Surrogate-model predictions

Calculations on P4/mmm NbRu(101) on P42/mmc PtS(101) with surrogate r2SCAN+rVV10 (remark: this method failed a lab check: work of separation) yield a work of separation per unit area of 3.13 J/m2. Calculations on YTaO₄ (010)/BAs (110) with surrogate r2SCAN+rVV10 yield a work of separation per unit area of 0.94 J/m2. With surrogate r2SCAN+rVV10, we obtain for Sr₃Ti₂O₇ (001)/ScF₃ (110) a work of separation per unit area of 0.96 J/m2. With surrogate r2SCAN+rVV10, we obtain for PtIn₂ (110)/Ir (100) a work of separation per unit area of 3.58 J/m2.